Within ML-r²SCAN with HSE06 band edges, Nb on Np's site in Rb4NpO5 (I4) (remark: further charges may be stable) is found to have an acceptor ionization energy (0/−1) of 1.81 eV.

Within ML-r²SCAN+rVV10, a film of β-BaO2H2(001) on cubic GaP(110) (remark: this method failed a lab check) is found to have an interface separation energy of 0.74 J m⁻².

A neutral Sn vacancy in intermetallic InSn2 (C2/m) (Sn-rich) was studied in ML-r²SCAN+rVV10, where its defect formation enthalpy ΔHf equals 0.37 eV.

Within ML-r²SCAN+rVV10, amorphous SnO2–MgO–ZnO–Ga2O3 (63.5 mol% SnO2, 19.8 mol% MgO, 12.5 mol% ZnO, 4.2 mol% Ga2O3) (remark: a learned potential made the glass) is found to have an energy of formation from the elements of -1.93 eV per atom.

amorphous W71Pt20Al9 (at.%) was studied in ML-r2SCAN meta-GGA (remark: a learned potential made the glass), where its ρ equals 16.62 g/cm^3.

Within ML-r2SCAN meta-GGA, Bi4Sb2O11 (P-1) (remark: without LO-TO splitting) is found to have a highest optical phonon frequency at Γ of 771 cm⁻¹.

Ba3Sr2Sc3FeSn3 (P2_1/m) was studied in ML-r2SCAN meta-GGA, where its B0 equals 28.9 GPa.

Within ML-HSE06 hybrid DFT, Ba3MgO4 (barium magnesium oxide) (P-6m2) is found to have an electronic part of the relative permittivity (εel) of 3.59.

Within ML-r²SCAN+U and HSE06, CrGaSbPO4F12 (P2_1/m) is found to have an electronic part of the relative permittivity (εel) of 2.13.

Within ML-r²SCAN+rVV10 with HSE06 band edges, Se substituting for As in InAs (indium arsenide) (F-43m) (remark: further charges may be stable) is found to have a trap level Et − Ev (+1/0) of 0.41 eV.

Within ML-r²SCAN+rVV10, Ba2Br3Cl (C2/m) is found to have an electron effective mass m* of 0.70 m_0.

Rb2ZrO3 (rubidium zirconium oxide) (Cmcm) was studied in ML-G0W0 with spin-orbit coupling, where its estimated electronic band gap equals 6.18 eV.